Surrogate-model predictions

{"formula": "C", "sg": "Fd-3m", "case": "mobile interstitial Pt [+2], diamond-cubic", "xc": "surrogate HSE06", "migration energy [eV]": 4.5}
{"formula": "ZnSe", "case": "mobile interstitial Ge [0], zinc-blende", "xc": "estimated r2SCAN", "rate-limiting migration barrier [eV]": 0.65}
{"formula": "rhombohedral perovskite LaAlO3", "case": "In on the Al site paired with Mg on the La site", "xc": "estimated HSE06", "remark": "shallow levels aren't counted", "+2/+1 level below the conduction band minimum [eV]": 5.23}
{"formula": "zinc-blende GaAs", "sg": "F-43m", "case": "Sr substituting for Ga directly beside Sc occupying one Ga site", "xc": "ML-predicted HSE06", "energy gain upon Sc_Ga(0) + Sr_Ga(0) → Sc_Ga–Sr_Ga(0) [eV]": 0.05}
{"formula": "hexagonal GaN", "case": "substitutional Y on the Ga sublattice paired with a Ga vacancy", "xc": "ML-predicted HSE06", "remark": "shallow levels aren't counted", "location of ε(0/-1) above the valence band edge [eV]": 1.46}
{"formula": "silicon", "case": "N interstitial directly beside a vacancy left by a missing Si atom", "xc": "estimated HSE06", "binding energy, neutral complex from neutral partners [eV]": 2.83}
{"formula": "4H-SiC", "case": "vanadium interstitial defect neighboring a Ru-on-C substitution", "xc": "ML-predicted DFT-HSE06", "pair binding energy ((Ru_C-vanadium_i)′ formed from Ru_C′ + vanadium_i^{×}, energy released on pairing) [eV]": 1.85}
{"formula": "alpha-Al2O3", "sg": "R-3c", "case": "Ge in place of one Al atom paired with a Si atom occupying an O site", "xc": "estimated HSE06", "fixed-charge binding energy for Ge_Al(+1) + Si_O(+2) → Ge_Al–Si_O(+3) [eV]": 0.46}
{"formula": "fluorite CaF2", "case": "mobile interstitial Ta in the +3 charge state", "xc": "surrogate HSE06", "hopping barrier for long-range diffusion [eV]": 2.28}
{"formula": "bixbyite Sc2O3", "case": "Ag-on-Sc substitution with N substituting for O as its nearest neighbour", "xc": "ML-predicted HSE06", "equilibrium binding energy at mid-gap [eV]": -0.19}
{"formula": "alpha-quartz SiO2", "sg": "P3221", "case": "nearest-neighbor pair of interstitial nitrogen and phosphorus on the silicon site", "xc": "ML-HSE06", "remark": "shallow levels aren't counted", "ε(0/-2) above the valence band maximum [eV]": 6.94}
{"formula": "rutile SnO2", "case": "complex of substitutional C on the O site and F at an interstitial site at nearest-neighbour separation", "xc": "ML-estimated HSE06", "remark": "shallow levels aren't counted", "transition level above valence band (+4/+3) [eV]": 1.05}
{"formula": "monoclinic ZrO2", "sg": "P21/c", "case": "Ba on Zr's site next to Ti on Zr's site", "xc": "ML-HSE06", "remark": "shallow levels aren't counted", "0/-2 level relative to the VBM [eV]": 1.75}
{"formula": "HfZrO4", "sg": "Pc", "case": "complex of the Hf vacancy and a vacancy on the Zr site, an ordered alloy", "xc": "ML-estimated HSE06", "binding energy of the pair in charge state -1 [eV]": 1.41}
{"formula": "Si2N2O", "case": "diffusing Ti interstitials in the +3 charge state, orthorhombic", "xc": "ML-estimated r2SCAN", "kinetic barrier to long-range diffusion [eV]": 0.95}
{"formula": "zinc-blende AlAs", "case": "vacancy of Al next to interstitial N", "xc": "ML-estimated HSE06", "remark": "shallow levels aren't counted", "thermodynamic 0/-1 level above the valence band [eV]": 0.91}
{"formula": "beta-Ga2O3", "sg": "C2/m", "case": "single Ga interstitial and interstitial N side by side", "xc": "ML-estimated HSE06", "complex binding energy, Ga_i(+3) + N_i(-1) → Ga_i–N_i(+2) [eV]": 2.5}
{"formula": "SiGe, ordered as zinc blende (the real alloy is random)", "case": "Cd substituting for Ge paired with a C interstitial", "xc": "ML-predicted HSE06", "remark": "shallow levels aren't counted", "transition level above valence band (+1/0) [eV]": 0.08}
{"formula": "α-BeO", "case": "Sr on Be's site next to Ta on Be's site", "xc": "ML-predicted HSE06", "remark": "shallow levels aren't counted", "ε(+3/+2) above the valence band maximum [eV]": 3.27}
{"formula": "BAs", "sg": "F-43m", "case": "Sb migration by the vacancy mechanism, zinc-blende, on B's site, paired with a vacancy of B, charge -1", "xc": "estimated r2SCAN", "migration energy [eV]": 3.9}
{"formula": "beta-Si3N4", "case": "Sn at a Si site next to an extra, interstitial C atom", "xc": "estimated HSE06", "binding energy for all-neutral constituents [eV]": 0.47}
{"formula": "zinc-blende GaP", "case": "Li_Ga substitutional defect with one Se atom in place of a host P atom as its nearest neighbour", "xc": "ML-predicted HSE06", "remark": "shallow levels aren't counted", "location of ε(0/-1) above the valence band edge [eV]": 0.22}
{"formula": "tetragonal SrTiO3", "sg": "I4/mcm", "case": "complex of substitutional Sc on the Ti sublattice and Zn in place of one Ti atom", "xc": "surrogate HSE06", "remark": "shallow levels aren't counted", "depth of the -1/-3 level below the CBM [eV]": 2.5}
{"formula": "monoclinic HfO2", "case": "single H interstitial and Si at a site normally held by O on neighbouring sites", "xc": "ML-predicted HSE06", "binding energy evaluated at mid-gap [eV]": 1.27}